Machine-learning estimates, not calculations

| crystal | theory | remark | ideal work of separation [J/m2] |
|---|---|---|---|
| LaGaO3(100) (orthorhombic perovskite type)/Hf(0001) interface | ML-predicted r2SCAN+rVV10 | this method failed a lab check: a work of adhesion's change between two substrates | 3.4 |
| Fm-3m Ir(111) on F-43m BAs(110) | ML-predicted r2SCAN+rVV10 | this method failed a lab check: work of separation | 3.3 |
| Fd-3m Lu2Ti2O7(100) grown on Fm-3m K2SnCl6(100) | ML-predicted r2SCAN+rVV10 | - | 0.8 |
| LiYF4(101) (scheelite type)/TiAl(101) interface | ML-predicted r2SCAN+rVV10 | this method failed a lab check: a work of adhesion's change between two substrates | 0.7 |
| HfO2(100) (polar orthorhombic hafnia structure)/Ru(0001) interface | ML-predicted r2SCAN+rVV10 | this method failed a lab check: a work of adhesion's change between two substrates | 1.6 |
| Cmcm BaPd(010) grown on P63/mmc Ti(0001) | ML-predicted r2SCAN+rVV10 | - | 2.1 |
| Pnma NiGe(001) on Pmmn Cu3Ge(001) | ML-predicted r2SCAN+rVV10 | - | 2.3 |
| Pm-3m Pd3Sn(110) on P63/mmc InGaO3(11-20) | ML-predicted r2SCAN+rVV10 | this method failed a lab check: work of separation | 1.7 |
| Pbcn Rh2S3(001) grown on Pm-3m CsAu(110) | ML-predicted r2SCAN+rVV10 | - | 1 |
| Pnma LaGaO3(001) grown on F-43m GaP(110) | ML-predicted r2SCAN+rVV10 | - | 1.5 |
| MoO2(100) (tugarinovite type)/Mg(0001) interface | ML-predicted r2SCAN+rVV10 | this method has passed no lab check, and failed one on pairs that react | 1.9 |
| P-31m Ta2N(0001) on P63/mcm Ta5N6(0001) | ML-predicted r2SCAN+rVV10 | - | 3.7 |
| P4/mbm YB4(001) grown on Fd-3m ZnAl2S4(100) | ML-predicted r2SCAN+rVV10 | this method failed a lab check: work of separation | 2.2 |
| P63/mmc Cd(10-11) grown on P42/mnm GeO2(100) | ML-predicted r2SCAN+rVV10 | this method failed a lab check: work of separation | 0.7 |
| Fdd2 Sr3P4(100) grown on F-43m BeTe(100) | ML-predicted r2SCAN+rVV10 | - | 1.3 |
| Fd-3m Pd13Te3(111) grown on Cmce Ga(100) | ML-predicted r2SCAN+rVV10 | - | 3.2 |
| K(110) on PdSi(111) (MnP structure) | ML-predicted r2SCAN+rVV10 | this method has passed no lab check, and failed one on pairs that react | 1.3 |
| F-43m YNiBi(110) grown on P213 FeSi(110) | ML-predicted r2SCAN+rVV10 | - | 3 |
| Cmcm TaB(111) on P63/mmc Ta3AlC2(0001) | ML-predicted r2SCAN+rVV10 | - | 5.6 |
| P63/mmc Ti3Al(0001) on P-6m2 TaN(10-11) | ML-predicted r2SCAN+rVV10 | - | 4.2 |
| Im-3m Nb(110) grown on Pm-3m Pd3Sn(110) | ML-predicted r2SCAN+rVV10 | - | 4 |
| P-3m1 BaMg2P2(0001) grown on P-3m1 Ge2Sb2Te5(0001) | ML-predicted r2SCAN+rVV10 | - | 0.6 |
| P4/mmm NbIr(101) grown on Fm-3m HfO2(111) | ML-predicted r2SCAN+rVV10 | this method failed a lab check: work of separation | 1.6 |
| TiAl-terminated Ti3AlN(111) (antiperovskite type)/Re(0001) interface | ML-predicted r2SCAN+rVV10 | this method has passed no lab check, and failed one on pairs that react | 5.2 |
| Pnma Nb2C(201) on P63/mmc Re(10-10) | ML-predicted r2SCAN+rVV10 | - | 4.5 |
| P6/mmm TaB2(0001) grown on P63/mcm Sc5Si3(0001) | ML-predicted r2SCAN+rVV10 | - | 4.2 |
| I-43d Y2C3(100) grown on I-42m Cu2CdGeSe4(001) | ML-predicted r2SCAN+rVV10 | this method failed a lab check: work of separation | 2.2 |
| I4/mcm Mo2B(001) grown on Cmcm ScGe(111) | ML-predicted r2SCAN+rVV10 | - | 3.5 |
| Fm-3m Au(100) grown on F-43m SiGe(110) | ML-predicted r2SCAN+rVV10 | this method failed a lab check: work of separation | 2.3 |
| P-6m2 WN(10-10) on P6/mmm HfB2(0001) | ML-predicted r2SCAN+rVV10 | - | 4.4 |
| P4/mmm BaNb4O6(100) grown on P-6m2 LiPd(10-11) | ML-predicted r2SCAN+rVV10 | - | 2.4 |
| BeO(10−10) (wurtzite type)/Ga(010) interface | ML-predicted r2SCAN+rVV10 | this method failed a lab check: a work of adhesion's change between two substrates | 0.4 |